Approximate values from a learned model for known or invented materials (not calculations)

ML-DFT (r2SCAN) run on GdSi2 on an AlGaN2(000-1) substrate finished: interface energy = 0.4 J/m²
ML-hybrid DFT (HSE06) run on Mg7Mn4Cd7O18 (space group P-1) finished: electronic permittivity = 4.2
ML-r²SCAN+rVV10 run on single-layer MoSi2N4 on a Td-WTe2 electrode finished: unrelaxed work of separation = 0.3 J/m²
ML-DFT (r2SCAN) run on LiCdSi46Sn2H6Ir (space group F-43m), temperature: 300 finished: mean lattice thermal conductivity with one isotope of each element at 300 K by the Boltzmann equation in r2SCAN = 6 W/(m K)
ML-r²SCAN+rVV10 run on cubic C(100) covered by orthorhombic Sr3P4(110) (remark: this method failed a lab check) finished: work of separation = 1.8 J/m²
ML-r²SCAN with HSE06 band edges run on In2O3 (space group Ia-3), Ta substitutional on In, in the growth regime where the defect forms most readily (remark: further charges may be stable) finished: formation energy with Fermi level in mid gap = -2.4 eV
ML-r²SCAN with HSE06 band edges run on Ti2N on an AlN(0001) substrate (remark: this method failed a lab check) finished: electron barrier = 2.6 eV
ML-r²SCAN+rVV10 run on NaBa(Hf2O4)(SO3)·3H2O (space group P-1), (-121) face, from the bulk band edges finished: ionization energy = 5.9 eV
ML-hybrid DFT (HSE06) run on K2MgV2O7 (space group P-42_1m) finished: formation energy = -2.5 eV per atom
ML-DFT (r2SCAN) run on Ag8As7PO24 (space group P-3m1) finished: electron effective mass = 0.4 electron masses
ML-r²SCAN+rVV10 with HSE06 band edges run on hexagonal K3P(0001)/cubic CaS(100) heterojunction finished: valence offset (film less substrate) = 2.5 eV
ML-DFT (r2SCAN) run on Rh on GaP(110) finished: interface energy = -1.0 J/m²
ML-r²SCAN+rVV10 run on amorphous Hf0.48Ta0.38Si0.14Ox (remark: a learned potential made the glass) finished: Young's modulus = 108 GPa
ML-DFT (r2SCAN) run on PmYU2P4 (space group P2/m), neutral P vacancy defect, P-rich conditions finished: formation energy = 4.1 eV
ML-DFT (r2SCAN) run on HfTh3S4 (space group Cmmm) finished: phonon-limited resistivity at 300 K = 32 μΩ cm
ML-DFT (r2SCAN) run on Pb3Nb4O13 (space group R3m) finished: formation energy = -2.5 eV per atom
ML-r²SCAN, quasi-harmonic to first order run on Ru3Ni2 (space group P4/mmm) finished: mean linear thermal expansion at 300 K by r2SCAN = 9 10⁻⁶/K
ML-DFT (r2SCAN) run on BaIn4Sn2 (space group Cmmm) finished: mean linear thermal expansion at 300 K = 21 ppm/K
an ML model of the study of a defect (r²SCAN, against HSE06's band edges) run on Lu2O2(O2) (space group C2/m), H at an interstitial site (remark: further charges may be stable) finished: defect's formation energy in mid-gap, under the growth that favours it = 1.0 eV
ML-r²SCAN+rVV10 with HSE06 band edges run on Ca4As2O (space group I4/mmm), Ca vacancy defect (remark: further charges may be stable) finished: transition level above valence band (0/-1) = 0.0 eV
ML-DFT (r2SCAN) run on Cd3Zn2N4 (space group C2/m) finished: formation energy = 0.2 eV per atom
ML-hybrid DFT (HSE06) run on SrLa2O4 (space group I41/a), F on O's site (remark: further charges may be stable) finished: transition level above valence band (+1/0) = 4.8 eV
ML-DFT (r2SCAN) run on La2Al22PtRh (space group Cmme) finished: shear modulus = 50 GPa
ML-hybrid DFT (HSE06) run on C6H16Ag2Cl4Br2 (space group P2_1/c), (100) face, from the bulk band edges finished: ionization energy = 7.0 eV